These calculated values have been blurred a little, so none is exact

* ordered Hf0.5Zr0.5O2 (Pc), Y-Ti pair (Y_Zr–Ti_Hf), an ordered alloy: approximate DFT-HSE06 association energy for neutral defects (positive = bound) 0.18 eV
* wurtzite ZnO (P63mc), Cu on Zn's site next to interstitial Li: approximate DFT-HSE06 trap level E_t − E_v (+/0) 1.63 eV
* wurtzite AlN (P63mc), Cd on Al's site: approximate DFT-HSE06 trap level E_t − E_v (0/-) 0.43 eV
* 4H-silicon carbide, N-F pair (N_C–F_C): approximate DFT-HSE06 trap level E_t − E_v (0/-) 2.92 eV
* wurtzite GaN (P63mc), C on N's site next to interstitial Ga: approximate DFT-HSE06 association energy for C_N^{-} + Ga_i^{+} -> (C_N–Ga_i)^{0} (positive = bound) 1.07 eV
* germanium, H-C pair (H_i–C_Ge): approximate DFT-HSE06 (remark: at or just beyond a band edge in HSE06) trap level E_t − E_v (+/0) 0.27 eV
* cuprite cuprous oxide, H hopping between interstitial positions, -1 charge state: approximate DFT-HSE06 (remark: The lowest form's or the saddle's largest moves, in the smaller cell and then in HSE06, add up to over 0.8 Å, so HSE06's value is less sure) migration barrier in all three dimensions 0.02 eV
* wurtzite beryllium oxide, Sb hopping between interstitial positions, +3 charge state: approximate DFT-r2SCAN (remark: In r2SCAN a form with the displaced host atom further from the guest, or the host further rearranged, lies up to 0.1 eV below the lowest compact form) migration barrier in all three dimensions 1.45 eV
* cadmium telluride, H-Na pair (H_i–Na_Cd): approximate DFT-HSE06 association energy for Na_Cd^{-} + H_i^{+} -> (Na_Cd–H_i)^{0} (positive = bound) 1.02 eV
* rhombohedral lanthanum aluminate, N–vacancy pair moving on the O sublattice, +1 charge state: approximate DFT-r2SCAN migration barrier in all three dimensions 1.02 eV
* gallium arsenide, Mg-Cu pair (Mg_Ga–Cu_Ga): approximate DFT-HSE06 trap level E_t − E_v (2-/3-) 0.56 eV
* monoclinic hafnium oxide (P21/c), Sc-S pair (Sc_Hf–S_O): approximate DFT-HSE06 (remark: a level of S_O–Sc_Hf may be missing) association energy for S_O^{2+} + Sc_Hf^{-} -> (S_O–Sc_Hf)^{+} (positive = bound) 0.77 eV
* zircon-type ZrSiO4, vacancy-Al pair (V_O–Al_Si): approximate DFT-HSE06 association energy for Al_Si^{-} + V_O^{2+} -> (Al_Si–V_O)^{+} (positive = bound) 1.17 eV
* alpha-quartz SiO2 (P3221), C on O's site next to Ge on Si's site: approximate DFT-HSE06 (remark: C_O–Ge_Si(+2) has rearranged away from the named sites; C_O–Ge_Si can rearrange into a lower defect) trap depth E_c − E_t (2+/0) 5.11 eV
* silicon, Se-N pair (Se_Si–N_Si): approximate DFT-HSE06 association energy for N_Si^{0} + Se_Si^{+} -> (N_Si–Se_Si)^{+} (positive = bound) 2.19 eV
* rutile germanium dioxide, Ni hopping between interstitial positions, +2 charge state, unpaired electrons: 2: approximate DFT-HSE06 (remark: By the program's test, r2SCAN's top is a crossing of two electronic states, and not a smooth saddle) E_m along [0 0 1] 1.18 eV
* HfSiO4 (I41/amd), Fe migration by the interstitial mechanism, zircon-type, charge +3, unpaired electrons: 5: approximate DFT-HSE06 E_m along [0 0 1] 0.34 eV
* hexagonal lanthanum oxide (P-3m1), Y-Ge pair (Y_La–Ge_La): approximate DFT-HSE06 (remark: Ge_La–Y_La(-1) has rearranged away from the named sites; the host may rearrange around Ge_La–Y_La(-1)) association energy for Ge_La^{-} + Y_La^{0} -> (Ge_La–Y_La)^{-} (positive = bound) 0.54 eV
* indium phosphide, vacancy-Sn pair (V_P–Sn_In): approximate DFT-HSE06 association energy for Fermi energy at the conduction band edge (positive = bound) 0.86 eV
* IGZO (P2/m), N-Li pair (N_O–Li_Zn), an ordered alloy: approximate DFT-HSE06 association energy for Li_Zn^{-} + N_O^{0} -> (Li_Zn–N_O)^{-} (positive = bound) 0.15 eV
* corundum alumina, As hopping between interstitial positions, +5 charge state: approximate DFT-r2SCAN (remark: r2SCAN's barrier changed by +0.56 eV from the smaller supercell to the larger, so it may not be converged in the cell's size) migration barrier in all three dimensions 4.23 eV
* monoclinic zirconia (P21/c), Ta-N pair (Ta_Zr–N_O): approximate DFT-HSE06 association energy for neutral defects (positive = bound) 3.04 eV
* cubic scandium oxide (Ia-3), vacancy-F pair (V_O–F_O): approximate DFT-HSE06 association energy for F_O^{-} + V_O^{-} + e⁻ -> (F_O–V_O)^{3-} (positive = bound) 0.37 eV
* C-type yttrium oxide, Zr-F pair (Zr_Y–F_O): approximate DFT-HSE06 trap level E_t − E_v (2+/+) 4.88 eV